Estimates for ideal, clean interfaces

formula & method & remark & W_sep [J/m2] \\
\hline
hexagonal TaB2(10-11) deposited on orthorhombic PtGe2(110) & ML-r2SCAN+rVV10 & - & 2.05 \\
Pnnm OsAs2(010) on Fm-3m ZrO2(111) & ML-r2SCAN+rVV10 & - & 0.88 \\
cubic SrHg(110) deposited on rhombohedral Ni3Se2(10-11) & ML-r2SCAN+rVV10 & - & 1.48 \\
cubic LaSe(100) deposited on orthorhombic Cu2GeTe3(010) & ML-r2SCAN+rVV10 & - & 1.03 \\
tetragonal Ni3P(100) deposited on tetragonal Ir3Si(110) & ML-r2SCAN+rVV10 & - & 4.11 \\
pyroxene-type BiGaO3(001) deposited on hexagonal ZnO(10-10) & ML-r2SCAN+rVV10 & - & 1.13 \\
face-centered cubic Pt(100) deposited on cubic Si(111) & ML-r2SCAN+rVV10 & this method failed a lab check: work of separation & 4.36 \\
B2 PrHg(110) deposited on cubic LaAlO3(110) & ML-r2SCAN+rVV10 & this method failed a lab check: work of separation & 1.75 \\
Pnma SrV2O6(001) on Pnma MoO3(100) & ML-r2SCAN+rVV10 & - & 0.19 \\
hexagonal LaCu2(10-11) deposited on kesterite-type Cu2ZnSnS4(100) & ML-r2SCAN+rVV10 & this method failed a lab check: work of separation & 1.82 \\
cubic YPo(100) deposited on tetragonal Zr3GeO8(001) & ML-r2SCAN+rVV10 & this method failed a lab check: work of separation & 2.18 \\
B1 NaI(100) deposited on β-Zr2N2S(0001) & ML-r2SCAN+rVV10 & - & 0.3 \\